# Learned estimates of DFT results for known or invented materials

With an ML model of the study of adsorption in HSE06+D4 (starting from r²SCAN's structures), we obtain for the (11-20) surface of HfZr2N2 [P-3m1] an energy of adsorption of OH from the D4-corrected HSE06 hybrid functional of -2.8 eV.
Calculations on Cs6RbPb5Br18 [P-1] with ML-r²SCAN+rVV10 yield a formation energy of -1.5 eV/atom.
Calculations on the interface between Ti₃Ta and a-Al₂O₃ with ML-DFT (r2SCAN) (remark: a learned potential made the glass; this method failed a lab check) yield an eWF of 3.7 eV.
Calculations on monoclinic PtTi₄N₃ [P2/m] with ML-hybrid DFT (HSE06) yield a predicted bandgap energy of 0.0 eV.
Calculations on a ZnS₀.₆₂₅Te₀.₃₇₅/AlAs₀.₈₁₂₅P₀.₁₈₇₅ heterostructure (substrate: GaAs(001)) with ML-HSE06 with spin–orbit coupling (remark: this method failed a lab check) yield a CBO (AlAs₀.₈₁₂₅P₀.₁₈₇₅ − ZnS₀.₆₂₅Te₀.₃₇₅) of -0.1 eV.
With ML-DFT (r2SCAN), we obtain for the (112̄2) hexagonal CeB₂ surface [P6/mmm] an E_vac − E_F of 2.6 eV.
With ML-r²SCAN+rVV10, we obtain for monolayer Bi2Te3 on Tl(0001) a rigid work of separation of 0.5 J/m2.
Calculations on Na₂O(111) on TiP₂(010) (Pnnm) with ML-r²SCAN+rVV10 (remark: this method failed a lab check) yield a work of separation (WoS) of 0.4 J/m2.
Calculations on the (0 0 1) orthorhombic Co₂Ir surface [Immm] with ML-DFT (r2SCAN) yield an E_vac − E_F of 4.7 eV.
With ML-DFT (PBEsol), we obtain for trigonal Zr₃₀In₅NSb₁₈ [P3̄1m] a B_0 of 120 GPa.
Calculations on tetragonal ordered Cd₀.₂Hg₀.₈S [I4̄m2] with ML-r²SCAN+rVV10 yield a m_h of 0.8 mₑ.
With ML-HSE06+D3, we obtain for orthorhombic Ba₂Nd₉FeTe₁₄S [Cmc2₁] (remark: 4f levels left out) a predicted bandgap energy of 1.0 eV.
With ML-DFT (r2SCAN), we obtain for monoclinic BaV₂F₁₂ [C2] a total (electronic + ionic) dielectric constant of 7.
With ML-DFT (r2SCAN), we obtain for a dilute Cu solute in cubic Nb [Im3̄m] a heat of solution with respect to the pure elemental solute of 0.5 eV.
With ML-HSE06 with spin–orbit coupling, we obtain for a CdSe₀.₉₃₇₅Te₀.₀₆₂₅/MgSe₀.₇₅Te₀.₂₅ heterostructure (substrate: In₀.₆₂₅Al₀.₃₇₅As(001)) (remark: this method failed a lab check) a VBO (CdSe₀.₉₃₇₅Te₀.₀₆₂₅ − MgSe₀.₇₅Te₀.₂₅) of 0.4 eV.
With ML-RPBE, we obtain for the (1 1 1) tetragonal Sc₄AuGa₂Al₉ surface [I4/mmm] an energy of hydrogen adsorption with the revised Perdew–Burke–Ernzerhof (RPBE) functional of -0.3 eV.
With ML-r²SCAN+U, we obtain for tetragonal Ba₂YAl₃O₈ [P4/mmm] (evaluated at temperature T = 300 K) a lattice thermal conductivity without isotope scattering of 6 W/mK.
With ML-r²SCAN with HSE06 band edges, we obtain for antisite hafnium on the lanthanum sublattice in monoclinic La₂Hf₂O₇ [C2/m] (remark: further charges may be stable) an ε(+/0) − E_v of 5.3 eV.
With ML-r²SCAN+rVV10 with HSE06 band edges, we obtain for Ti₂GaN(0001)/SiO₂(100) (I4̄2d), fit 2 (remark: this method failed a lab check) an n-type Schottky barrier of 2.6 eV.
With ML-DFT (r2SCAN), we obtain for the (301) surface of Fe5Zn [Pmmn] an E_surf of 2.2 J/m2.
Calculations on an amorphous SiO₂/HfO₂ stack with an oxide layer whose cations are 75% lithium and 25% tin with ML-DFT (r2SCAN) (remark: a learned potential made the glass; this method failed a lab check; the HfO2 is largely crystalline) yield a ΔVt of -0.71 V.
With an ML model of the study of adsorption in HSE06 (starting from r²SCAN's structures), we obtain for the (100) surface of LiBiSe2 [Fd-3m] a F adsorption energy (HSE06) of 0.8 eV.
Calculations on the interface between PtIn and a-SiO₂ with ML-DFT (r2SCAN) (remark: a learned potential made the glass; this method failed a lab check) yield an eWF of 4.0 eV.
With ML-r²SCAN+rVV10, we obtain for Nb(100) on ZrCd(110) (Pm3̄m) (remark: this method failed a lab check) a work of separation (WoS) of 3.2 J/m2.